Estimates, from a fitted model

For each compound: ML-estimated ε_0; ML-estimated thermal conductivity [W/(m K)]
ZnHBrO, 7.2 1.8
Tb2PdO4, 16 4.2
CaGeHfSe5 (C2/c, monoclinic), 23 0.9
PrHoMg2Zn2O7, 15 3.1
BeSnP2, 12 19
Tm0.01Ba2Tb0.99Ce0.018NbTe6.04, 24 0.47
silver hydride, 17 3.5
Ag2.95Na0.05VS4, 6.8 0.8
Ba3MgTa2S9, 32 0.72
Ag5CoHO4, 11 1.1
Rb2CeFe2Si4O13, 8 2.5
La8Zn4WO19, 21 2.1
CoGeSe6P, 11 2.5
In4Mo3O12, 23 4.4
Li2FeCoTe4, 15 2.8
Ba2Ca3Ta4O15, 36 1.6
Mg0.098Co0.002Cu0.4Zn0.5Fe2O4, 15 5.6
Ca3MoO6 (P21/c), 21 2.8
Mg5NbAs3O12, 10 2.0
Cs0.4Rb0.6ICl2, 6.3 0.41
CaAu2Cl6O19, 4.9 1.7
Ba2ZnTi2O7, 23 1.5
BaLu2ZnS5 (Pnma), 15 1.2
Al0.95Ga0.05N, 9 43